Calculated results with some random noise added

We ran approximate HSE06 on C on P's site next to Mg on In's site in zinc-blende InP (F-43m) and found that its binding energy for E_F pinned at mid-gap is -0.33 eV. When a single As atom replacing Si in the first coordination shell of substitutional Sb on the Si site in diamond cubic Si (Fd-3m) is calculated with approximate HSE06, the binding energy of the pair in charge state +2 is -0.3 eV. We ran approximate HSE06 on the Cl_O-Hf_Al complex in corundum (Al2O3) (remark: the host may rearrange around Cl_O–Hf_Al(-3); some electrons of Cl_O–Hf_Al(-3) may be the host's own; a lower state of Cl_O–Hf_Al(-3) may be missing; the host may rearrange around Cl_O(-1); some electrons of Hf_Al(-2) may be the host's own) and found that its binding energy (attraction positive) for Cl_O(-1) + Hf_Al(-2) → Cl_O–Hf_Al(-3) is 1.34 eV. When the 1NN complex of O at an interstitial site with Ga on the Si sublattice in SiGe, ordered as zinc blende (the real alloy is random) is calculated with approximate HSE06, the equilibrium binding energy at the conduction band's bottom is 0.12 eV. When a vacant oxygen site beside substitutional tungsten on the hafnium sublattice in monoclinic HfO2 is calculated with approximate HSE06, the binding energy of the complex formed via W_Hf(-1) + v_O(-1) → W_Hf–v_O(-2) is 1.75 eV. We ran approximate HSE06 on Sn at a site normally held by In and Zr occupying one In site on neighbouring sites in bixbyite In2O3 and found that its binding energy of the neutral pair is -0.45 eV. We ran approximate HSE06 on a complex of aluminum substituting for boron and carbon on the boron site in h-BN (P63/mmc) and found that its binding energy of the complex formed via Al_B(0) + C_B(0) → Al_B–C_B(0) is 0.56 eV. When Ge on La's site next to Ge on La's site in hexagonal La2O3 is calculated with approximate HSE06, the binding energy with pair and constituents neutral is 1.59 eV. When B at a site normally held by Si adjacent to the C monovacancy in 4H-SiC (P63mc) is calculated with approximate HSE06, the binding energy evaluated at the valence band's top is 2.15 eV. When In occupying one Ga site paired with Be substituting for Ga at nearest-neighbour distance in zinc-blende GaAs is calculated with approximate HSE06, the neutral complex dissociation energy is 0.29 eV. We ran approximate HSE06 on Se on the S site beside a N_S substitution in bulk 2H-MoS2 and found that its binding energy (positive if they attract) (between neutral defects) is 0.05 eV. We ran approximate HSE06 on substitutional B on the Al site as a nearest neighbour of B on the Al sublattice in wurtzite AlN and found that its binding energy of the pair in charge state 0 is -0.57 eV. When the Zr_Y-Zr_Y pair in cubic Y2O3 (Ia-3) is calculated with approximate HSE06, the binding energy at E_F = the conduction band's bottom is -0.4 eV.